Surrogate-model predictions for real and hypothetical materials (not first-principles results)

Calculations on Hg2Rb2Te5 (P-3m1) with ML-r²SCAN+rVV10 shifted to the HSE06 gap yield a refractive index at 589 nm (E ⊥ c) of 3.5.
With ML-r²SCAN shifted to the HSE06 gap, we obtain for NaAgAl2Se4 (I-4) a refractive index at 589 nm (E ⊥ c) of 2.4.
With ML-r²SCAN shifted to the HSE06 gap, we obtain for rhombohedral Mg$_5$ZnS$_4$O$_2$ (R-3m) a refractive index at 589 nm (E ⊥ c) of 2.2.
Calculations on tetragonal K$_2$CdBr$_2$Cl$_2$ (I4/mmm) with ML-r²SCAN+rVV10 shifted to the HSE06 gap yield a refractive index at 589 nm (E ⊥ c) of 1.7.
With ML-r²SCAN+U shifted to the HSE06 gap, we obtain for rhombohedral FeV$_3$(PS$_4$)$_6$ (R3) a refractive index at 589 nm (E ⊥ c) of 3.1.
With ML-r²SCAN+U shifted to the HSE06 gap, we obtain for rhombohedral PdIn$_2$TiO$_6$ (R3) a refractive index at 589 nm (E ⊥ c) of 2.4.
With ML-r²SCAN shifted to the HSE06 gap, we obtain for trigonal LiAcBiH (P3m1) a refractive index at 589 nm (E ⊥ c) of 4.2.
With ML-r²SCAN shifted to the HSE06 gap with spin–orbit coupling, we obtain for Na4Y3ScO8 (R-3m) a refractive index at 589 nm (E ⊥ c) of 1.9.
With ML-r²SCAN+rVV10 shifted to the HSE06 gap, we obtain for tetragonal Ba$_2$BrF$_3$ (P-4m2) a refractive index at 589 nm (E ⊥ c) of 1.7.
Calculations on trigonal ordered MgTe$_{0.5}$S$_{0.5}$ (P3m1) with ML-r²SCAN+rVV10 shifted to the HSE06 gap yield a refractive index at 589 nm (E ⊥ c) of 2.2.
Calculations on BaZnCu2(GaO3)2F2 (P-3) with ML-r²SCAN shifted to the HSE06 gap yield a refractive index at 589 nm (E ⊥ c) of 1.9.
With ML-r²SCAN shifted to the HSE06 gap, we obtain for SrSn(NbO4)2 (P-3) a refractive index at 589 nm (E ⊥ c) of 1.8.
With ML-r²SCAN+rVV10 shifted to the HSE06 gap, we obtain for Cs2TiBrCl5 (I4mm) a refractive index at 589 nm (E ⊥ c) of 2.0.
Calculations on tetragonal BaSe$_3$ (P-42$_1$m) with ML-r²SCAN+rVV10 shifted to the HSE06 gap yield a refractive index at 589 nm (E ⊥ c) of 3.2.
Calculations on rhombohedral YZnPO (R-3m) with ML-r²SCAN shifted to the HSE06 gap yield a refractive index at 589 nm (E ⊥ c) of 2.9.
Calculations on trigonal LiCdScBr$_6$ (P-31c) with ML-r²SCAN+rVV10 shifted to the HSE06 gap yield a refractive index at 589 nm (E ⊥ c) of 2.0.
With ML-r²SCAN+rVV10 shifted to the HSE06 gap, we obtain for SbBr3F2 (I-4) a refractive index at 589 nm (E ⊥ c) of 2.0.
Calculations on tetragonal Fr$_3$WF$_8$ (I-42m) with ML-r²SCAN+U shifted to the HSE06 gap yield a refractive index at 589 nm (E ⊥ c) of 1.6.
Calculations on RaS3 (P63/m) with ML-r²SCAN+rVV10 shifted to the HSE06 gap yield a refractive index at 589 nm (E ⊥ c) of 2.4.
With ML-r²SCAN+U shifted to the HSE06 gap, we obtain for rhombohedral CoPtCl$_6$ (R-3) a refractive index at 589 nm (E ⊥ c) of 2.4.
Calculations on Cs2ThI6 (P4_2/mnm, no. 136) with ML-r²SCAN shifted to the HSE06 gap yield a refractive index at 589 nm (E ⊥ c) of 2.0.
With ML-r²SCAN+U shifted to the HSE06 gap, we obtain for Cs2NbF5 (P4/mmm) a refractive index at 589 nm (E ⊥ c) of 1.5.
With ML-r²SCAN+rVV10 shifted to the HSE06 gap, we obtain for K3In2Cl9 (R-3c) a refractive index at 589 nm (E ⊥ c) of 1.8.
Calculations on rhombohedral PdHfF$_6$ (R-3) with ML-r²SCAN shifted to the HSE06 gap yield a refractive index at 589 nm (E ⊥ c) of 1.6.
Calculations on rhombohedral KCoO$_2$ (R-3m) with ML-r²SCAN shifted to the HSE06 gap yield a refractive index at 589 nm (E ⊥ c) of 2.3.
With ML-r²SCAN shifted to the HSE06 gap with spin–orbit coupling, we obtain for tetragonal AgYGeTe$_4$ (I-4) a refractive index at 589 nm (E ⊥ c) of 3.8.
With ML-r²SCAN shifted to the HSE06 gap, we obtain for rhombohedral Y$_4$O$_4$(O$_2$)F$_2$ (R-3m) a refractive index at 589 nm (E ⊥ c) of 1.8.
With ML-r²SCAN+rVV10 shifted to the HSE06 gap, we obtain for trigonal AgMgCl$_3$ (P-31m) a refractive index at 589 nm (E ⊥ c) of 1.8.
With ML-r²SCAN+rVV10 shifted to the HSE06 gap, we obtain for SrCaPI (R3m) a refractive index at 589 nm (E ⊥ c) of 2.6.
With ML-r²SCAN shifted to the HSE06 gap, we obtain for trigonal RbRhTeO$_6$ (P312) a refractive index at 589 nm (E ⊥ c) of 2.1.
Calculations on rhombohedral Sr$_6$Cu$_5$O$_{15}$ (R32) with ML-r²SCAN+U shifted to the HSE06 gap yield a refractive index at 589 nm (E ⊥ c) of 2.7.
With ML-r²SCAN shifted to the HSE06 gap, we obtain for rhombohedral ScYF$_6$ (R-3) a refractive index at 589 nm (E ⊥ c) of 1.4.